Predictions of a model fitted to DFT.

We ran ML-HSE06 on IrCaBaO6 (P-31c) and found that its estimated E_g is 0.81 eV.

We ran ML-r²SCAN with HSE06's shift on amorphous Si77Al11Ba6Ta6 oxynitride with 43% N (remark: a learned potential made the glass; this method failed a lab check) and found that its estimated Tauc band gap is 4.26 eV.

We ran ML-PBEsol on BaMg4Ge3 (P4/mmm) and found that its K_0 is 50.9 GPa.

When the CrZnLi2C2O7(10-12) surface (P3) (from the bulk band edges) is calculated with ML-HSE06, the E_vac − E_VBM is 5.53 eV.

We ran ML-r²SCAN with hybrid band edges on a Si0.6Ho0.4O1.8/1L-WS2 gate stack (remark: a learned potential made the glass; this method failed a lab check; 4f levels left out) and found that its ΔE_c (barrier for electrons) is 2.44 eV.

When BaGeF6(11-20) on ZnTe(111)B is calculated with ML-r²SCAN+rVV10 with HSE06 band edges, the VBM of BaGeF6 relative to ZnTe is -5.88 eV.

When ScMgCsTe3 (Cm) is calculated with ML-HSE06, the high-frequency dielectric constant ε_∞ is 5.80.

We ran ML-HSE06 on Ga6Sb5Se6 (P2) and found that its estimated E_g is 1.17 eV.

When Sb3Be on amorphous HfO2 is calculated with ML-r2SCAN (remark: a learned potential made the glass), the unrelaxed W_ad is 1.55 J m-2.

When BaCuAlP2 (Cmme) is calculated with ML-r2SCAN, the direction-averaged phonon thermal conductivity of the isotopically pure crystal at 300 K from the Boltzmann transport equation with r2SCAN is 2.83 W/(m K).

We ran ML-r2SCAN on a-(SiO2)0.555(MgO)0.289(Al2O3)0.104(Ta2O5)0.052 (remark: a learned potential made the glass) and found that its estimated energy gap including band tails is 4.19 eV.

We ran ML-r2SCAN on NpPrLi2O2Se2 (P4mm) and found that its m_h* is 9.7 mₑ.

When Sc(0001)/OsB2(110) is calculated with ML-r²SCAN+rVV10 (remark: this method failed a lab check), the reversible work per unit area to separate the interface into two free surfaces is 4.75 J m-2.

When HfIn6Pb2Ca3O18 (Fmmm) is calculated with ML-r2SCAN, the ΔH_f is -2.13 eV/atom.

When Ti3Sb/c-BN(001) is calculated with ML-r2SCAN, the specific interface energy γ_i is 2.29 J m-2.

We ran ML-r²SCAN+U on CrSnF7 (Cmme) and found that its ΔH_f is -2.82 eV/atom.